Estimated by a model fitted to DFT

4H-SiC (P63mc), rhenium in place of one carbon atom beside an As_Si substitution by ML-HSE06 (remark: shallow levels aren't counted) => transition level above valence band (+1/0) 2.43 eV
monoclinic ZrO2, carbon atom occupying an oxygen site next to substitutional sodium on the zirconium sublattice by ML-estimated HSE06 => pair binding energy (C_O(0) + Na_Zr(-3) → C_O–Na_Zr(-3)) 0.45 eV